Calculated results with some random noise added

Crystal, Space group, Case, Theory, Remark, Result
beta-Ga₂O₃, #12, Be_Ga-C_O pair, approximate hybrid DFT (HSE06), -, transition level above valence band (+3/+1) 3.22 eV
HfZrO4, Pc, "W on Hf's site next to Y on Hf's site, an ordered alloy", approximate hybrid DFT (HSE06), some electrons of W_Hf–Y_Hf(-4) may be the host's own; some electrons of W_Hf–Y_Hf(-5) may be the host's own; W_Hf–Y_Hf(-5) may not be converged, transition level above valence band (-4/-5) 5.51 eV
wurtzite GaN, -, Ge_Ga-Mn_Ga pair, approximate hybrid DFT (HSE06), -, transition level above valence band (+1/0) 0.95 eV
rutile SnO₂, -, Mg_Sn, approximate hybrid DFT (HSE06), the host may rearrange around Mg_Sn(+1), transition level above valence band (+1/0) 0.54 eV